Learned estimates of DFT results for known or invented materials

Q: What does ML-r²SCAN+rVV10 give for the Fe (110)/1L ZrS3 junction?
A: The unrelaxed work of adhesion is 3.64 J/m^2.

Q: What does ML-PBEsol+SOC give for HfSc4ZnGe6Pd6 (P-62m)?
A: The electron-phonon resistivity at 300 K is 58 uOhm cm.

Task: estimate the ML-r2SCAN result for Pt5Sb (Cmmm).
Answer: shear elastic modulus 38.0 GPa

Task: estimate the ML-r²SCAN+rVV10 result for amorphous In2O3-Ga2O3-SnO2-ZnO (molar ratio 67.3:14.5:10.9:7.3) (remark: a learned potential made the glass).
Answer: formation energy E_f -1.80 eV atom⁻¹